Machine-learning estimates for materials that may not exist (not simulated directly):

Crystal & Space group & Functional & Plasma energy [eV] \\
\hline
Hf3Mg5Zr3Zn & Pm-3n & ML-r2SCAN meta-GGA & 2.56 \\
V$_{4}$Ru$_{3}$Rh & P4/mmm & ML-r2SCAN meta-GGA & 4.48 \\
LaHf$_{4}$Sc$_{3}$Ga$_{4}$Ru$_{4}$ & P4/m & ML-r2SCAN meta-GGA & 2.60 \\
Mg$_{2}$Rh$_{3}$In$_{2}$ & R$\bar{3}$m & ML-r2SCAN meta-GGA & 4.51 \\
Mn$_{9}$Ge$_{4}$O$_{2}$ & P$\bar{3}$c1 & ML-r2SCAN meta-GGA & 2.10 \\
YIrSi & Cmcm & ML-r2SCAN meta-GGA & 3.42 \\
Ta$_{14}$Nb$_{4}$Ga$_{11}$Pt$_{3}$ & Pmmn & ML-r2SCAN meta-GGA & 2.38 \\
PtV2Te6 & C2/m & ML-r2SCAN+rVV10 & 1.88 \\
Ba$_{3}$AlP & C2/m & ML-r2SCAN+rVV10 & 1.23 \\
Zr2Zn3Ag4 & P-3m1 & ML-r2SCAN meta-GGA & 3.81 \\
ZrGa$_{3}$Cu$_{12}$Ru$_{3}$ & P4/mmm & ML-r2SCAN meta-GGA & 3.71 \\
Ba$_{2}$Sc$_{3}$Co$_{3}$Ag & P4mm & ML-r2SCAN meta-GGA & 2.20 \\
Ca$_{2}$ZnC$_{6}$ & P$\bar{3}$m1 & ML-r2SCAN meta-GGA & 4.48 \\
Mg3Tl6SeS2 & Imm2 & ML-r2SCAN+rVV10 & 2.68 \\
Ba$_{2}$Ca$_{6}$ScPdAu$_{9}$ & P2$_{1}$/m & ML-r2SCAN meta-GGA & 3.29 \\
ScAl$_{4}$Ga$_{4}$Cu$_{4}$Si & Pccm & ML-r2SCAN meta-GGA & 5.01 \\
Mg$_{8}$RhAg$_{2}$ & Immm & ML-r2SCAN meta-GGA & 5.46 \\
Ti$_{3}$Nb$_{13}$ & Pm$\bar{3}$m & ML-r2SCAN meta-GGA & 6.26 \\
Zr$_{3}$RuIr$_{2}$ & P3 & ML-r2SCAN meta-GGA & 3.09 \\
Mg$_{8}$FeRu$_{3}$Pt$_{6}$Au$_{2}$ & P2/m & ML-r2SCAN meta-GGA & 3.66 \\
DyNiSi & Pnma & ML-r2SCAN meta-GGA & 3.44 \\
La$_{12}$As$_{3}$S$_{6}$I$_{2}$Br & P$\bar{4}$2m & ML-r2SCAN+rVV10 & 3.24 \\
monoclinic ZnSiPd2Pt4 & P2/c, monoclinic & ML-r2SCAN meta-GGA & 4.48 \\
Zr$_{2}$Sc$_{5}$NiAg$_{3}$ & C2/m & ML-r2SCAN meta-GGA & 2.22 \\